Machine-learning estimates, not calculations

wurtzite gallium nitride (No. 186), Si-Zn pair (Si_{N}–Zn_{Ga}) by surrogate HSE06 -> binding energy for (Si_{N}–Zn_{Ga})•••• from Si_{N}••• + Zn_{Ga}× + h⁺ (> 0 is attractive) 4.18 eV
wurtzite ZnO (P63mc), Ga on O's site next to P on Zn's site by ML-HSE06 -> binding energy for (Ga_{O}–P_{Zn})•• from Ga_{O}• + P_{Zn}• (> 0 is attractive) 2.63 eV
rock-salt magnesium oxide, Ca-H pair (Ca_{Mg}–H_{i}) by ML-HSE06 -> binding energy for EF at the CBM (> 0 is attractive) 0.29 eV
BN (F-43m), P on B's site next to Si on B's site by estimated HSE06 -> binding energy for (P_{B}–Si_{B})• from P_{B}× + Si_{B}• (> 0 is attractive) 0.41 eV
rutile germania (No. 136), Ca-Ga pair (Ca_{Ge}–Ga_{Ge}) by surrogate HSE06 (remark: shallow levels aren't counted) -> E_CBM - E(2-/3-) 1.79 eV
IGZO (InGaZnO4) (No. 10), P-Y pair (P_{Zn}–Y_{Zn}), chemically ordered alloy by ML-predicted HSE06 -> binding energy for (P_{Zn}–Y_{Zn})•• from P_{Zn}• + Y_{Zn}• (> 0 is attractive) -0.02 eV
zinc-blende AlAs (F-43m), F on As's site next to Si on As's site by surrogate HSE06 -> binding energy for (F_{As}–Si_{As})× from F_{As}• + Si_{As}′ (> 0 is attractive) 0.5 eV
monoclinic hafnia (No. 14), Nb-Ta pair (Nb_{Hf}–Ta_{Hf}) by ML-HSE06 (remark: shallow levels aren't counted) -> E(+/0) - E_VBM 4.25 eV
HfSiO4 (I41/amd), Cd on Hf's site next to Cd on Si's site by ML-estimated HSE06 -> binding energy for (Cd_{Hf}–Cd_{Si})′′′ from Cd_{Hf}′′ + Cd_{Si}′ (> 0 is attractive) -0.23 eV
fluorite-type nickel disilicide, diffusion of Si-site Mo via Si vacancies by estimated r2SCAN -> migration barrier 1.79 eV
3C-SiC (F-43m), B on Si's site next to Ga on Si's site by ML-estimated HSE06 (remark: shallow levels aren't counted) -> E(-/2-) - E_VBM 1.04 eV
anatase TiO2 (I41/amd), B on Ti's site next to Lu on Ti's site by ML-estimated HSE06 (remark: shallow levels aren't counted) -> E(+/0) - E_VBM 0.78 eV